Estimated by a model fitted to DFT

We ran estimated HSE06 on one N atom in place of a host O atom in the first coordination shell of substitutional S on the O site in polar orthorhombic HfO2 (remark: shallow levels aren't counted) and found that its transition level above valence band (+5/+3) is 1.31 eV. We ran ML-HSE06 on Nb on the Al site beside Nb in place of one Al atom in α-Al2O3 and found that its binding energy (positive if they attract) (Nb_Al(0) + Nb_Al(0) → Nb_Al–Nb_Al(0)) is 1.16 eV. When a complex of As in place of one In atom and interstitial Li in InGaZnO4 in P2/m (an ordered alloy) is calculated with ML-predicted HSE06, the energy lowering upon pairing, As_In(0) + Li_i(+1) → As_In–Li_i(+1) is 0.31 eV. We ran surrogate HSE06 on substitutional N on the O sublattice next to a V_Si vacancy in α-quartz SiO2 (remark: shallow levels aren't counted) and found that its E(+1/0) − E_VBM is 2.85 eV. When the nearest-neighbour configuration of Ca at a site normally held by Zn and substitutional Sn on the Zn site in wurtzite ZnO is calculated with ML-estimated HSE06, the binding energy for E_F pinned at mid-gap is 0.08 eV. We ran ML-HSE06 on a complex of In at a site normally held by C and one Sc atom in place of a host Si atom at nearest-neighbour separation in 4H-SiC and found that its complex binding energy, In_C(-1) + Sc_Si(-1) → In_C–Sc_Si(-2) is -0.5 eV. When the Mg_Ca substitutional defect immediately neighbouring the F_i defect in fluorite CaF2 is calculated with ML-estimated HSE06, the binding energy (positive if they attract) (Mg_Ca(+1) + F_i(0) → Mg_Ca–F_i(+1)) is 0.57 eV. We ran surrogate HSE06 on the P_Zr-Ti_Zr pair in monoclinic ZrO2 and found that its binding energy, neutral complex from neutral partners is 1.13 eV. We ran ML-predicted HSE06 on a single Fe atom replacing Zn paired with Mn substituting for Zn at nearest-neighbour distance in zinc-blende ZnSe and found that its binding energy when E_F lies at the conduction band's bottom is 0.16 eV. We ran surrogate HSE06 on the Co_i-Mn_i complex in diamond cubic Si and found that its energy released by the reaction Co_i(0) + Mn_i(0) → Co_i–Mn_i(0) is 0.75 eV. When Sc on the Ga sublattice adjacent to a single Li atom replacing Ga in β-Ga2O3 is calculated with surrogate HSE06 (remark: shallow levels aren't counted), the -1/-2 level, VBM-referenced is 1.64 eV. We ran ML-predicted HSE06 on C on N's site next to interstitial Li in hexagonal BN and found that its binding energy (attraction positive) for C_N(-1) + Li_i(+1) → C_N–Li_i(0) is 1.8 eV. When a Li_i interstitial beside substitutional Zn on the Al sublattice in wurtzite AlN is calculated with estimated HSE06, the charge-conserving binding energy for Zn_Al(0) + Li_i(+1) → Zn_Al–Li_i(+1) is 0.3 eV. When an interstitial Ga atom as a nearest neighbour of N substituting for Ga in wurtzite GaN is calculated with estimated HSE06, the binding energy for E_F pinned at the valence band's top is 0.58 eV. When the Li-on-Hf substitution with La at a site normally held by Zr as its nearest neighbour in Hf0.5Zr0.5O2 in hafnia's polar orthorhombic form, with Hf and Zr in alternate (001) planes is calculated with ML-estimated HSE06 (remark: shallow levels aren't counted), the -2/-4 thermodynamic level (from VBM) is 2.02 eV. We ran surrogate HSE06 on the Ge_Ga substitutional defect immediately neighbouring Ga on the Sb sublattice in zinc-blende GaSb (remark: shallow levels aren't counted) and found that its 0/-1 level relative to the VBM is 0.03 eV.